1. Sr3P2 (P-3m1): ML-HSE high-frequency dielectric constant 6.49
2. MgCo₂(AsO₄)₂ (C2, No. 5): ML-HSE high-frequency dielectric constant 3.18
3. GeH₁₃C₁₄S₂N₅ (C2/c, No. 15): ML-r2SCAN and r2SCAN+rVV10 high-frequency dielectric constant 3.03
4. Ba₂Ca₂Pu₃O₁₀ (Pm, No. 6): ML-r2SCAN+U and HSE06 high-frequency dielectric constant 4.08
5. In₂TeS₄ (I4/m, No. 87): ML-r2SCAN and r2SCAN+rVV10 high-frequency dielectric constant 7.22
6. Li₂Pa₃CrAs₂P₆O₃₀ (Imm2, No. 44): ML-r2SCAN+U and HSE06 high-frequency dielectric constant 2.84
7. ordered In₂.₅Ga₂.₅CuTe₈ (P-1, No. 2): ML-HSE high-frequency dielectric constant 8.9
8. PrZr₂F₁₁ (Ibam, No. 72): ML-HSE high-frequency dielectric constant 2.23
9. Ca₄Y₂GeSe₅ (P2₁, No. 4): ML-r2SCAN and PBEsol+U high-frequency dielectric constant 9.3
10. CaSiN₂ (I-42d, No. 122): ML-r2SCAN and r2SCAN+rVV10 high-frequency dielectric constant 4.55
11. CaMnSiS₄ (P2₁, No. 4): ML-HSE high-frequency dielectric constant 4.83
12. Ho₃EuO₆ (R-3, No. 148): ML-HSE06, on the structure from r2SCAN ion-clamped dielectric constant from the HSE06 hybrid functional 3.57
13. CaSb₂La₄O₁₂ (C2/c, No. 15): ML-r²SCAN high-frequency dielectric constant 4.05
14. Li₂SiHgTe₄As₆Se₉ (P-1, No. 2): ML-r²SCAN high-frequency dielectric constant ε∞ (r2SCAN) 9.6
15. Ba(OH)Cl (C2/m, No. 12): ML-HSE high-frequency dielectric constant 2.69
16. Na₄Te₃ (Pnnm, No. 58): ML-r2SCAN and r2SCAN+rVV10 high-frequency dielectric constant 5.56
17. NaLi₂Al₇P₄Se₆ (C2/c, No. 15): ML-r²SCAN high-frequency dielectric constant ε∞ (r2SCAN) 5.36
18. CsSrCl₃ (Pnma, No. 62): ML-HSEsol high-frequency dielectric constant 2.48
19. C₁₂H₈CdN₈ (C2/c, No. 15): ML-HSE high-frequency dielectric constant 2.82
20. SiBr₄ (I4/mmm, No. 139): ML-HSE high-frequency dielectric constant 2.97
21. GeHCsN₂ (P2₁2₁2₁, No. 19): ML-r2SCAN and r2SCAN+rVV10 high-frequency dielectric constant 3.66
22. PbZr(LuO₃)₂ (R-3, No. 148): ML-HSE high-frequency dielectric constant 4.40
23. RbLiSO₄ (P2₁/c, No. 14): ML-r²SCAN high-frequency dielectric constant ε∞ (r2SCAN) 2.22
24. CsTlGa₂S₄ (C2/c, No. 15): ML-r²SCAN high-frequency dielectric constant 5.02